{"compound": "Ac2 Al4 Bi2 N5 Sb4", "space_group": "Fmmm", "method": "ML-r2SCAN", "resistivity–mean free path product (ρλ) [×10⁻¹⁶ Ω m²]": 55.6}
{"compound": "Cu5 Sn1 Y6", "space_group": "Immm", "method": "ML-r2SCAN", "resistivity–mean free path product (ρλ) [×10⁻¹⁶ Ω m²]": 19.0}
{"compound": "Ni4Ru12CN", "space_group": "P42/mnm", "method": "ML-r2SCAN", "resistivity–mean free path product (ρλ) [×10⁻¹⁶ Ω m²]": 12.4}
{"compound": "Bi6 Cu2 Hf5 Ti5", "space_group": "P63/mcm", "method": "ML-r2SCAN", "resistivity–mean free path product (ρλ) [×10⁻¹⁶ Ω m²]": 28.7}
{"compound": "Ba2 Fe1 Ni2", "space_group": "R-3m", "method": "ML-r²SCAN+rVV10", "resistivity–mean free path product (ρλ) [×10⁻¹⁶ Ω m²]": 23.8}
{"compound": "MnAmOSe2", "space_group": "Amm2", "method": "ML-r2SCAN", "resistivity–mean free path product (ρλ) [×10⁻¹⁶ Ω m²]": 38.6}
{"compound": "Ba4 Pt1 Sn1", "space_group": "C2/c", "method": "ML-r2SCAN", "resistivity–mean free path product (ρλ) [×10⁻¹⁶ Ω m²]": 56.5}
{"compound": "Mg1 Ru1 Sc1 Sn1", "space_group": "F-43m", "method": "ML-r2SCAN", "resistivity–mean free path product (ρλ) [×10⁻¹⁶ Ω m²]": 12.7}
{"compound": "Au15 Cu11 Mg18 Si3", "space_group": "P2/m", "method": "ML-r2SCAN", "resistivity–mean free path product (ρλ) [×10⁻¹⁶ Ω m²]": 14.5}
{"compound": "Ba1 Ni1 Sn3", "space_group": "Cmcm", "method": "ML-r2SCAN", "resistivity–mean free path product (ρλ) [×10⁻¹⁶ Ω m²]": 20.7}
{"compound": "LaAu4Si2", "space_group": "Cmmm", "method": "ML-r2SCAN", "resistivity–mean free path product (ρλ) [×10⁻¹⁶ Ω m²]": 14.2}
{"compound": "Ca2 Rh3 Sr1", "space_group": "P4/mmm", "method": "ML-r2SCAN", "resistivity–mean free path product (ρλ) [×10⁻¹⁶ Ω m²]": 11.6}
{"compound": "Ga2 Mg3 Pt1", "space_group": "Cmmm", "method": "ML-r2SCAN", "resistivity–mean free path product (ρλ) [×10⁻¹⁶ Ω m²]": 10.7}
{"compound": "Ga5CdAs6", "space_group": "C2/m", "method": "ML-r2SCAN", "resistivity–mean free path product (ρλ) [×10⁻¹⁶ Ω m²]": 33.7}
{"compound": "Ca12Rh3N5", "space_group": "Pm", "method": "ML-r²SCAN+rVV10", "resistivity–mean free path product (ρλ) [×10⁻¹⁶ Ω m²]": 66}
{"compound": "Mo3AlC", "space_group": "Pm-3m", "method": "ML-r2SCAN", "resistivity–mean free path product (ρλ) [×10⁻¹⁶ Ω m²]": 9.2}
{"compound": "Sr2CuP2", "space_group": "Pmm2", "method": "ML-r2SCAN", "resistivity–mean free path product (ρλ) [×10⁻¹⁶ Ω m²]": 82}
{"compound": "Au1 Ba1 Fe1 Sn2", "space_group": "P-3m1", "method": "ML-r2SCAN", "resistivity–mean free path product (ρλ) [×10⁻¹⁶ Ω m²]": 34.5}
{"compound": "Pt2 Rh1 V1", "space_group": "Ama2", "method": "ML-r2SCAN", "resistivity–mean free path product (ρλ) [×10⁻¹⁶ Ω m²]": 14.6}
{"compound": "Ir4 Rh18 Si2 Zn9", "space_group": "P21/c", "method": "ML-r2SCAN", "resistivity–mean free path product (ρλ) [×10⁻¹⁶ Ω m²]": 15.5}
{"compound": "Sr4Eu2ZnFe7", "space_group": "P-31m", "method": "ML-r2SCAN", "resistivity–mean free path product (ρλ) [×10⁻¹⁶ Ω m²]": 44.6}
{"compound": "Ni3 Pd2", "space_group": "I4/mmm", "method": "ML-r2SCAN", "resistivity–mean free path product (ρλ) [×10⁻¹⁶ Ω m²]": 6.9}
{"compound": "Ba1 Cu2 Zn9", "space_group": "I41/amd", "method": "ML-r2SCAN", "resistivity–mean free path product (ρλ) [×10⁻¹⁶ Ω m²]": 20.8}
{"compound": "Ni3 Ru1 Ta2", "space_group": "P63/mmc", "method": "ML-r2SCAN", "resistivity–mean free path product (ρλ) [×10⁻¹⁶ Ω m²]": 14.0}
{"compound": "Tm12Al39Co5Ir4Rh", "space_group": "Amm2", "method": "ML-r2SCAN", "resistivity–mean free path product (ρλ) [×10⁻¹⁶ Ω m²]": 29.2}
{"compound": "Ni4GaB", "space_group": "Immm", "method": "ML-r2SCAN", "resistivity–mean free path product (ρλ) [×10⁻¹⁶ Ω m²]": 11.9}
{"compound": "Nd1 Sb1 Zr1", "space_group": "I4/mmm", "method": "ML-r2SCAN", "resistivity–mean free path product (ρλ) [×10⁻¹⁶ Ω m²]": 18.8}
{"compound": "Sr2ScSn2", "space_group": "Ibam", "method": "ML-r2SCAN", "resistivity–mean free path product (ρλ) [×10⁻¹⁶ Ω m²]": 53.4}
{"compound": "As3 Ba2 Mg1 Pd4", "space_group": "P-4m2", "method": "ML-r2SCAN", "resistivity–mean free path product (ρλ) [×10⁻¹⁶ Ω m²]": 19.7}
{"compound": "Ga2 Rh2 Y1", "space_group": "P4/nmm", "method": "ML-r2SCAN", "resistivity–mean free path product (ρλ) [×10⁻¹⁶ Ω m²]": 14.8}
{"compound": "TiWNiZn", "space_group": "P4mm", "method": "ML-r2SCAN", "resistivity–mean free path product (ρλ) [×10⁻¹⁶ Ω m²]": 11.6}
{"compound": "Cr2V2AuCu3", "space_group": "P63/mmc", "method": "ML-r2SCAN", "resistivity–mean free path product (ρλ) [×10⁻¹⁶ Ω m²]": 20.7}